Machine-learning estimates, not calculations

With surrogate r2SCAN+rVV10, we obtain for tetragonal ThOSe(001) with a B35 CoSn(101̄0) overlayer (remark: this method failed a lab check: work of separation) a separation work of 1.1 J m⁻². With surrogate r2SCAN+rVV10, we obtain for tetragonal MgSiAs₂(101) with a FeB-type TiB(001) overlayer (remark: this method failed a lab check: work of separation) a separation work of 2.5 J m⁻². Calculations on Cu3Au(111) on LiCl(001) (rock salt structure) with surrogate r2SCAN+rVV10 (remark: this method failed a lab check: a work of adhesion's change between two substrates) yield an ideal work of separation (W_sep) of 0.4 J m⁻². Calculations on Fm-3m LaN(100) on Fm-3m MgO(100) with surrogate r2SCAN+rVV10 yield a separation work of 0.6 J m⁻². With surrogate r2SCAN+rVV10, we obtain for orthorhombic Ca₂Ge(100) with a layered hexagonal MgMoN₂(0001) overlayer a separation work of 2.2 J m⁻². With surrogate r2SCAN+rVV10, we obtain for hexagonal Ti₂AlC(0001) with a cubic ZrB₁₂(111) overlayer a separation work of 8.3 J m⁻². Calculations on cubic MnS(100) with a cubic Laves phase YRh₂(110) overlayer with surrogate r2SCAN+rVV10 (remark: this method failed a lab check: work of separation) yield a separation work of 2 J m⁻². Calculations on cubic perovskite RbCaF₃(100) with a tetragonal CuAu(101) overlayer with surrogate r2SCAN+rVV10 (remark: this method failed a lab check: work of separation) yield a separation work of 0.5 J m⁻². With surrogate r2SCAN+rVV10, we obtain for hexagonal K₃Sb(0001) with a rhombohedral InF₃(011̄2) overlayer a separation work of 1 J m⁻². Calculations on AlB2-type YbSi₂(112̄0) with a cubic TiN(100) overlayer with surrogate r2SCAN+rVV10 yield a separation work of 1.1 J m⁻². With surrogate r2SCAN+rVV10, we obtain for I4/mmm TiAl3(112) on I41md NbP(001) a separation work of 4 J m⁻². With surrogate r2SCAN+rVV10, we obtain for SiO₂(001) [I4̄2d] with a t-ZrO₂(001) overlayer a separation work of 2.9 J m⁻². Calculations on tetragonal TaMoN(001) with a pyrite-type PdSb₂(100) overlayer with surrogate r2SCAN+rVV10 yield a separation work of 1.1 J m⁻². Calculations on P42/nmc HfO2(100) on Fm-3m Li2Se(111) with surrogate r2SCAN+rVV10 yield a separation work of 1.4 J m⁻². Calculations on rhombohedral B₁₃C₂(0001) with a hexagonal MoN(112̄0) overlayer with surrogate r2SCAN+rVV10 yield a separation work of 4.4 J m⁻². With surrogate r2SCAN+rVV10, we obtain for orthorhombic P₂O₅(100) with a pyrochlore Gd₂Ti₂O₇(110) overlayer a separation work of 0.6 J m⁻².